compound	functional	VBO (film − the substrate) [eV]
P-4m2 AlInP2(100) [zincblende (110)] on R-3m GeSb2Te4(0001)	ML-r²SCAN+rVV10 with HSE06 band edges	-0.65
R-3c Al2O3(01-12) on P21 HfZrO4(001) [ferroelectric hafnia (100)]	ML-r²SCAN+rVV10 with HSE06 band edges	-0.29
ScAlO₃(001)/ZnCr₂O₄(110) heterostructure	ML-r²SCAN+rVV10 with HSE06 band edges	-1.33
hexagonal BN(0001)/MgS(100) heterostructure, coincidence cell 2	ML-r²SCAN+rVV10 with HSE06 band edges	-0.89
Mg₂GeO₄(111)/AgCd₂GaS₄(110) heterostructure, coincidence cell 2	ML-r²SCAN+rVV10 with HSE06 band edges	-1.99
F-43m BAs(111)A on P63mc ZnO(0001)B, fit 2	ML-r²SCAN+rVV10 with HSE06 band edges	2.61
I4/mmm Rb2HgO2(101) on Fm-3m GeTe(111)	ML-r²SCAN+rVV10 with HSE06 band edges	-2.10
BaSb₂O₆(10-12)/Rb₂Se₃(010) heterostructure	ML-r²SCAN+rVV10 with HSE06 band edges	-2.77